Learned estimates of DFT results for known or invented materials:

When amorphous Al45Mg40Sb15 oxide is calculated with ML-r2SCAN (remark: a learned potential made the glass), the estimated energy gap including band tails is 3.35 eV. We ran ML-r2SCAN on non-crystalline (Sc₂O₃)₀.₆₉₂(Ta₂O₅)₀.₁₇₈(TiO₂)₀.₁₃₁ (remark: a learned potential made the glass) and found that its estimated energy gap including band tails is 3.59 eV. When non-crystalline Si₀.₇₇Mg₀.₂₃O₁.₀₄N₀.₄₉ is calculated with ML-r2SCAN (remark: a learned potential made the glass), the estimated energy gap including band tails is 3.50 eV. We ran ML-r2SCAN on non-crystalline (SrO)₀.₅(SiO₂)₀.₃(MgO)₀.₂ (remark: a learned potential made the glass) and found that its estimated energy gap including band tails is 3.91 eV. When amorphous Sb22Ge15Se54Te9 is calculated with ML-r2SCAN+D3 (remark: a learned potential made the glass), the estimated bandgap without tail states is 1.58 eV. We ran ML-HSE06 on amorphous Sc41Al35Se24 oxide (remark: a learned potential made the glass) and found that its estimated energy gap including band tails is 4.80 eV. When non-crystalline (SiO₂)₀.₅₂₉(Y₂O₃)₀.₂₃₅(Ta₂O₅)₀.₂₃₅ is calculated with ML-HSE06 (remark: a learned potential made the glass), the estimated energy gap including band tails is 5.14 eV. We ran ML-r2SCAN on non-crystalline Si₀.₄₁Al₀.₃₁Y₀.₂₈O₁.₂₄N₀.₃₁ (remark: a learned potential made the glass) and found that its estimated energy gap including band tails is 3.67 eV.